Surrogate-model predictions

[surrogate r²SCAN+rVV10] orthorhombic YF₃(101)/tetragonal Ga₂Te₅(100) junction: ideal work of separation = 0.37 J/m^2
[surrogate r²SCAN+rVV10] antifluorite Be₂C(111)/stannite Cu₂CdGeTe₄(103) junction: ideal work of separation = 0.66 J/m^2
[surrogate r²SCAN+rVV10] orthorhombic Ni₂Ge(101)/trigonal SrGeTeO₆(112̄0) junction (remark: this method failed a lab check: work of separation): ideal work of separation = 1.73 J/m^2
[surrogate r²SCAN+rVV10] orthorhombic Nb₃B₄(001)/tetragonal Sr₂Nb₅O₉(001) junction: ideal work of separation = 2.2 J/m^2
[surrogate r²SCAN+rVV10] cubic NiAl(110)/cubic AlAs(110) junction (remark: this method failed a lab check: work of separation): ideal work of separation = 1.56 J/m^2
[surrogate r²SCAN+rVV10] fcc Al(111)/cubic CeO₂(111) junction (remark: this method failed a lab check: work of separation): ideal work of separation = 1.72 J/m^2
[surrogate r²SCAN+rVV10] cubic TiC(100)/MAX-phase V₂GaC(0001) junction: ideal work of separation = 4.53 J/m^2
[surrogate r²SCAN+rVV10] monoclinic NbSb₂(201̄)/hcp Lu(0001) junction: ideal work of separation = 2.8 J/m^2
[surrogate r²SCAN+rVV10] rock-salt InTe(111)/hexagonal WC(101̄1) junction: ideal work of separation = 2.05 J/m^2
[surrogate r²SCAN+rVV10] Be(0001)/BaSO₄(100) (remark: this method failed a lab check: a work of adhesion's change between two substrates): ideal work of separation = 0.54 J/m^2
[surrogate r²SCAN+rVV10] Fm-3m Ir(111) on R-3m KErS2(0001) (remark: this method failed a lab check: work of separation): ideal work of separation = 0.48 J/m^2
[surrogate r²SCAN+rVV10] L-Mg₂NF(001)/rhombohedral KSmS₂(101̄4) junction: ideal work of separation = 0.98 J/m^2